Provenance: each value below was estimated by a machine-learned model emulating the named method, and none was calculated or measured. Some random noise has been added.

Here the relaxed work of separation (cost per unit area of detaching the film, with the impurity on the more favourable face) for a layer of Sn(100) on a substrate of Li2O(111) with a sheet density of 1.2e15 chlorine atoms per cm² sandwiched between them (remark: not checked against measurements) is given by ML-estimated r2SCAN meta-GGA as 0.41 J m⁻².
With ML-estimated r2SCAN meta-GGA, the best-site segregation energy (interface minus semiconductor interior) for interstitial platinum sitting between the LaSi film and the Ge(001) surface (remark: an idealized interface) is -2.5 eV.
For Mn on Si's site next to W on Si's site in diamond cubic Si (Fd-3m), ML-estimated HSE06 hybrid DFT gives the association energy (energy released on pairing) for neutral defects as 2.02 eV.
According to ML-estimated HSE06 hybrid DFT, the binding energy for neutral pair from neutral constituents (energy released on pairing) for Ru on Ge's site next to Y on Ge's site in diamond-cubic Ge (Fd-3m) equals about 1.7 eV.
Q: What is the ML-estimated r2SCAN meta-GGA bulk-to-interface transfer energy (dopant energy at the best interface site minus that in the semiconductor) for beryllium on the Si sublattice in the interfacial region of La (fcc)/SiGe(001) (remark: an idealized interface)? A: -1.4 eV.
Q: What is the ML-estimated r2SCAN meta-GGA interface segregation energy (referenced to the dopant inside the semiconductor, negative if the best interface site attracts it) for a substitutional indium atom at an interface site in the WGe2/Si(001) stack (remark: an idealized interface)? A: -1.3 eV.
Applied to the Bi-C pair (Bi_Si–C_i) in zinc-blende Si0.5Ge0.5 (ordered alloy structure), ML-estimated HSE06 hybrid DFT gives the complex binding energy (neutral pair from neutral constituents, positive if bound) as 1.0 eV.
Note that the ML-estimated HSE06 hybrid DFT binding energy (positive if they attract) (between neutral defects) for a lithium–niobium defect pair (Li_i–Nb_i) in α-germanium is about 1.1 eV.
If ML-estimated HSE06 hybrid DFT is used for a complex of sulfur at an interstitial site and a fluorine-for-nitrogen substitution in BN (F-43m), the resulting binding energy (positive if they attract) (between neutral defects) is about 5.85 eV.
We consider magnesium at a site normally held by Si at the junction of Sc5Si3 and Si(111) (remark: an idealized interface), for which the ML-estimated r2SCAN meta-GGA interface segregation energy (lowest-energy interface site minus semiconductor bulk site) is -1.2 eV.
With the ML-estimated HSE06 hybrid DFT functional, the pair binding energy (positive = bound) for neutral pair from neutral constituents for interstitial Cu next to interstitial Nb in zinc-blende SiGe (F-43m, an ordered alloy) works out to 0.3 eV.
Modelling TiN(001)/Nb2O5(111) with 7.9 fluorine atoms per square nanometre between film and substrate (remark: not checked against measurements) with ML-estimated r2SCAN meta-GGA, one finds that the impurity-modified work of separation is about 0.6 J m⁻².
Q: What is the ML-estimated HSE06 hybrid DFT binding energy (positive if they attract) (between neutral defects) for the complex formed by Ag at an interstitial site and Fe at an interstitial site (Agᵢ–Feᵢ) in diamond-cubic Ge (Fd-3m)? A: about 0.9 eV.
